These calculated values have been blurred a little, so none is exact

crystal	case	method	remark	result
low quartz (O₂Si)	phosphorus-for-silicon substitution paired with a gallium-for-silicon substitution	approximate HSE06	-	binding energy (positive if they attract) (Ga_Si(0) + P_Si(+1) → Ga_Si–P_Si(+1)) 0.38 eV
baddeleyite-type HfO₂	vacant oxygen site paired with a calcium-for-hafnium substitution	approximate HSE06	the host may rearrange around Ca_Hf–v_O(+2); a lower state of Ca_Hf–v_O(+2) may be missing; the host may rearrange around Ca_Hf(0)	binding energy (positive if they attract) (Ca_Hf(0) + v_O(+2) → Ca_Hf–v_O(+2)) 0.99 eV